These calculated values have been blurred a little, so none is exact

At the approximate HSE06 level, a single F atom replacing S and a single Ta atom replacing Mo on neighbouring sites in bulk 2H-MoS2 shows an association energy for F_S(0) + Ta_Mo(-1) → F_S–Ta_Mo(-1) of 0.51 eV.
According to approximate r2SCAN, the +3 state of Ga in interstitial configuration in MgO (rock-salt) has an activation energy for migration (in all three dimensions) of 0.75 eV.
At the approximate HSE06 level, carbon replacing an oxygen atom next to a hydrogen interstitial in α-Al2O3 (remark: the host may rearrange around C_O–H_i(-3)) shows a location of ε(-1/-3) above the valence band edge of 7.43 eV.
At the approximate r2SCAN level, interstitially diffusing Ge in the +2 charge state in β-Si3N4 shows a rate-limiting migration barrier (along [0 0 1]) of 0.47 eV.
According to approximate HSE06, Al at a Ge site next to a N_O substitution in quartz-type GeO2 has an energy gain upon Al_Ge(-1) + N_O(-1) → Al_Ge–N_O(-2) of -1.66 eV.
At the approximate HSE06 level, Al on C's site next to N on C's site in diamond shows a transition level above valence band (+1/0) of 0.01 eV.
At the approximate HSE06 level, interstitial Li beside substitutional Mg on the Si sublattice in alpha-quartz SiO2 in P3221 shows a depth of the 0/-1 level below the CBM of 5.33 eV.
According to approximate HSE06, Cl occupying one C site with Mg occupying one Si site as its nearest neighbour in 4H-SiC has a fixed-charge binding energy (q = +1) of 3.57 eV.
At the approximate HSE06 level, F on O's site next to a vacancy of Ga in β-Ga2O3 in C2/m (remark: the host may rearrange around v_Ga(-2); v_Ga can rearrange into a lower defect) shows a reaction energy gain for F_O(+1) + v_Ga(-2) → F_O–v_Ga(-1) of 2.03 eV.
At the approximate HSE06 level, Zn on the Ga site beside Cd at a Ga site in zinc-blende GaP shows a pair binding energy (Cd_Ga(-1) + Zn_Ga(-1) + h⁺ → Cd_Ga–Zn_Ga(-1)) of 0.29 eV.
At the approximate HSE06 level, a vacancy left by a missing O atom and substitutional Mg on the Hf site side by side in ferroelectric orthorhombic HfO2 shows a pair binding energy for a Fermi level at the conduction band's bottom of -0.61 eV.
At the approximate HSE06 level, Li on Ga's site next to Si on Ga's site in wurtzite GaN shows a complex binding energy for total charge 0 of 0.72 eV.